To the reader: each result here is what a machine-learned model estimates the named functional would give, not a calculation or measurement. Some random noise has been added.

Here the binding energy (positive if they attract) (between neutral defects) for Br on As's site next to S on As's site in CuAu-I ordered InGaAs2 (P-4m2, an ordered alloy) is given by estimated HSE06 as 0.2 eV.
Note on Sb (0001) bonded to RuB₂ (110) (ruthenium diboride type) with aluminum at a coverage of 0.88 ML in between (remark: not checked against measurements): interfacial work of separation with estimated r2SCAN is 0.9 J/m².
Question: For a single copper interstitial held at the dopant-decorated vacancy In2V in silicon-I, what is the incremental binding energy (separate cluster and interstitial minus the combined complex, all neutral) in estimated HSE06? Answer: 2.4 eV.
Q: What is the estimated r2SCAN best-site segregation energy for Nb on Si (110) with one oxygen atom in an interstitial position at the interface (remark: an idealized interface)? A: -0.5 eV.
Within estimated r2SCAN, the interface segregation energy (referenced to the dopant inside the semiconductor, negative if the best interface site attracts it) for an extra iron atom between lattice sites at the interface of Hf₂Ni on Si (100) (remark: an idealized interface) comes to -2.3 eV.
Applied to the Cl_i defect at the junction of RhGe and Si (100) (remark: an idealized interface), estimated r2SCAN gives the segregation energy (minimum dopant energy over interface sites minus its energy within the semiconductor) as about -2.1 eV.
Evaluating the trapping energy (energy released when the neutral cluster binds one more neutral interstitial) for the dopant-decorated vacancy Be4V in diamond-cubic germanium (Fd-3m) with an interstitial zirconium atom attached with estimated HSE06 gives about 2.22 eV.
At the estimated HSE06 level, the binding energy (positive if they attract) (between neutral defects) for the Re_{Ge}–Sᵢ center in diamond-cubic Ge is about 1.08 eV.
For the amorphous Si₀.₉Ge₀.₁O₂/Si (100) interface with the Sb_Si substitutional defect (remark: an idealized interface; a learned potential made the glass), the segregation energy (final minus initial energy as the dopant leaves the semiconductor interior for the best interface site) at the estimated r2SCAN level of theory is -0.5 eV.
In estimated r2SCAN, the relaxed film-substrate work of separation associated with Ta-terminated TaB₂ (0001) (aluminium diboride type) coated with Pb (001), with boron at 1.75 monolayer coverage at the boundary (remark: not checked against measurements) is 1.5 J/m².
Here the complex binding energy (> 0 is attractive) for neutral defects for the Pt–H complex (Pt_i–H_O) in hafnium zirconate (Pc, long-range-ordered alloy) is given by estimated HSE06 as 4.76 eV.
Q: What is the estimated HSE06 interstitial trapping energy (energy before capture minus energy after, neutral charge states throughout) for the vacancy-centred B2V cluster in silicon (Si) with the Co_i defect attached? A: 3.0 eV.
For sulfur at an interstitial site at the interface that Si (100) forms with Y₅Ge₃ (remark: an idealized interface), estimated r2SCAN gives the segregation energy (dopant energy at the best interface site minus that inside the semiconductor) as -3.34 eV.
